ML estimates (not calculations):

At the ML-r²SCAN+rVV10 level, the ReB₂ (101̄0)/TiN (001) interface (remark: this method failed a lab check) shows a reversible work per unit area to separate the interface into two free surfaces of 2.53 J/m^2.
At the ML-PBEsol level, trigonal NaTeSbO₆ in P312 shows a modulus of rigidity (G) of 34.2 GPa.